These notes report only estimates from a machine-learned model of what the named methods would give, not calculations or measurements. Some random noise has been added.

For an extra sodium atom between lattice sites held at a cluster of one In substituted next to a vacancy in germanium, estimated HSE06 gives the attachment energy (one extra neutral interstitial joining a neutral cluster, positive if bound) as 1.6 eV.
In estimated HSE06, the E_b for neutral defects (isolated defects minus complex) associated with a chlorine interstitial defect paired with substitutional rhenium (Cl_i–Re_Ge) in germanium is 0.7 eV.
In the estimated r²SCAN description of the Ag (111)/Hf-terminated HfB2 (0001) interface with nitrogen at a coverage of 0.22 ML (remark: not checked against measurements), the work of separation after relaxation is 2.1 J/m^2.
Next is a complex of niobium on the W sublattice and the La_W substitutional defect at nearest-neighbour separation in ML WSe2, where estimated HSE06 puts the binding energy (energy released when two neutral defects form a neutral pair) at about 0.9 eV.
If you need the binding energy (positive if they attract) (between neutral defects) for Cu on Ge's site next to In on Ge's site in diamond-cubic Ge (Fd-3m), estimated HSE06 gives 0.24 eV.
The estimated HSE06 data give the binding energy for neutral pair from neutral constituents (energy released on pairing) for the Ag-Co pair (Ag_Ge–Co_Si) in zinc-blende Si0.5Ge0.5 (ordered alloy structure) as 0.6 eV.
At the estimated HSE06 level, the pair binding energy (positive = bound) for neutral pair from neutral constituents for the (Sc_i + Cr_i) complex in cassiterite (SnO2) is -0.1 eV.
The estimated HSE06 incremental binding energy (separate cluster and interstitial minus the combined complex, all neutral) for an extra copper atom between lattice sites trapped by a vacancy decorated with four As on adjacent substitutional sites in diamond cubic Si (Fd-3m) is 2.9 eV.
We report the estimated HSE06 binding energy of the complex (neutral defects, positive means attraction) for the Mn_Si–Mn_i pair in silicon (Si) as 2.22 eV.
For an extra iron atom between lattice sites placed at the HfSi (FeB type)-on-Ge (110) interface (remark: an idealized interface), the dopant segregation energy (positive if the dopant prefers the semiconductor interior to every interface site) at the estimated r²SCAN level of theory is about -3.1 eV.
As for TiO2-terminated SrTiO3 (001) coated with NiAl (110), with an amount of sulfur equivalent to 0.62 ML at the boundary (remark: this method failed a lab check: a work of adhesion's change between two substrates), the relaxed separation work with estimated r2SCAN+rVV10 comes out at about 0.3 J/m^2.
The short answer is that the estimated r2SCAN+rVV10 interfacial work of separation for a layer of Mg (0001) on a substrate of CaF2 (111) with boron at 13.1 atoms per nm² sandwiched between them (remark: this method failed a lab check: a work of adhesion's change between two substrates) is 0.3 J/m^2.
The table lists the estimated HSE06 binding energy (positive if they attract) (between neutral defects) for the N_{O}-Se_{O} associate in HfZrO4 (HZO) (Pc, ordered mixed crystal) as 0.57 eV.
If you need the relaxed separation work for Cu (001) bonded to SnO2 (110) with 3.5 atoms of oxygen per square nanometre in between (remark: this method failed a lab check: a work of adhesion's change between two substrates), estimated r2SCAN+rVV10 gives about 1.6 J/m^2.
Estimated HSE06 | the (Au_Si + Hf_Si) complex in zinc-blende SiGe (alloy in an ordered configuration) | pairing energy (isolated defects minus complex) for neutral defects | 0.6 eV
What does estimated HSE06 give for the stepwise interstitial binding energy of a single SbV defect in diamond-cubic Ge with interstitial titanium attached (remark: all defects neutral)? 2.9 eV.
As for a defect pair of Cr in an interstitial position and Zr replacing Ge in zincblende Si$_{0.5}$Ge$_{0.5}$ (ordered alloy), the pairing energy (neutral defects, positive = bound) with estimated HSE06 comes out at about 1.0 eV.
